According to ML-r²SCAN, Sc<sub>6</sub>Al<sub>2</sub>CuSn<sub>4</sub> (space group Pm-3m, no. 221) has a shear modulus G of 39.0 GPa. At the ML-r²SCAN level, Ca<sub>3</sub>Gd<sub>3</sub>Zn<sub>11</sub>Cu<sub>4</sub> (space group C2/m, no. 12) shows a shear modulus G of 30.5 GPa. At the ML-r2SCAN+rVV10 level, ordered Mg<sub>1.25</sub>Hg<sub>1.75</sub>As<sub>2</sub> (space group P-42m, no. 111) shows a shear modulus G of 19.6 GPa. According to ML-r²SCAN, Cs<sub>2</sub>LiGaF<sub>6</sub> (space group Fm-3m, no. 225) has a shear modulus G of 20.5 GPa.